ML-HSE gives a Cu vacancy (V_Cu) in CuC6O4N6H4 (C2/m, no. 12) (remark: further charges may be stable) a (0/1+) level relative to the valence band maximum of 0.50 eV.
ML-r²SCAN+rVV10 gives Sn as a dilute alloying solute in carbon (P63/mmc, no. 194) a solution enthalpy referenced to the pure solute element of 7.28 eV.
ML-r²SCAN predicts that C12A7 (P-3, no. 147) has a clamped-ion permittivity ε∞ computed with the r2SCAN functional of 2.71.
ML-r²SCAN predicts that HoZnPO (P63mc) (temperature: 300) has an isotope-pure κph at T = 300 K, averaged over directions (BTE, r2SCAN) of 9.3 W m⁻¹ K⁻¹.
ML-r²SCAN gives SrCa2O3 (P-3m1) a static k value of 14.8.
ML-r²SCAN gives SrLi9GeP5 (P21/c) (at 300 K) an isotopically pure lattice thermal conductivity of 1.85 W m⁻¹ K⁻¹.
ML-r²SCAN predicts that CoZn4Y5 (P4/mmm, no. 123) has a plasma energy ħω_p of 3.47 eV.
ML-r²SCAN gives LaSb2P3 (P21/m) (remark: without LO-TO splitting) a highest phonon wavenumber at q = 0 (without LO–TO splitting) of 379 cm-1.